A fitted model's guesses for known or invented materials

Cs3GaLi2Mo4O16 (space group I-42d, No. 122) | ML-HSE06 | predicted band gap 5.8 eV
As4Ba9S15 (space group R3m, No. 160) | ML-r²SCAN+rVV10 | hole mass 4 m_e
interface of InGaP (50% In) with In0.3125Al0.6875As0.625P0.375, (110) orientation, at the in-plane lattice constant of Al0.125Ga0.875P | ML-HSE06+SOC (remark: this method failed a lab check) | electron barrier from the first layer into the second -0.3 eV
interface of SrTiO3 with BaSnO3, (001) orientation, at the in-plane lattice constant of Ba0.5Pb0.5TiO3 | an ML model of a dielectric-dependent hybrid+SOC (remark: this method failed a lab check) | hole barrier from the first layer into the second 0.9 eV
Bi2CuAl5 (space group P4/mmm), (101) surface | ML-r2SCAN | surface energy 0.4 J/m2
O5Si2Sr (space group Pnma, No. 62) | ML-r²SCAN+rVV10 | static dielectric constant 7
amorphous Ca93Si7 oxide | ML-r²SCAN with HSE06's shift (remark: a learned potential made the glass; this method failed a lab check) | predicted Tauc gap 4.5 eV
monolayer Bi2Te3 on Td-WTe2 | ML-r²SCAN+rVV10 with HSE06 band edges (remark: this method failed a lab check) | electron barrier -0.3 eV
Ag3Ga4InSr2 (space group P-4m2, No. 115) | ML-r2SCAN | plasma frequency 5.4 eV
monolayer PtTe2 on VS2 | ML-r²SCAN+rVV10 with HSE06 band edges (remark: this method failed a lab check) | electron barrier 0.9 eV
orthorhombic CaCl2(110)/orthorhombic Al4CO4(110) heterojunction | ML-r²SCAN+rVV10 with HSE06 band edges | valence offset (film less substrate) -1.2 eV
Cu3NaO6Zr2 (space group Pnnm, No. 58), temp. 300 K | ML-r²SCAN+U | isotopically pure lattice thermal conductivity 4 W/(m K)
Pnma LaAsTe(101) on Pnma BaSi2O5(100) | ML-r²SCAN+rVV10 (remark: this method failed a lab check) | work of separation 0.5 J/m²
Pt2IrO6 (space group Pnnm), (501) surface | ML-r2SCAN | ionization energy 6.3 eV
Ir(001) on NaF(110) (rock salt structure) | ML-r²SCAN+rVV10 with HSE06 band edges | electron barrier 4.0 eV
N4Pa3Sb (space group R-3m, No. 166) | ML-r2SCAN | shear modulus 69 GPa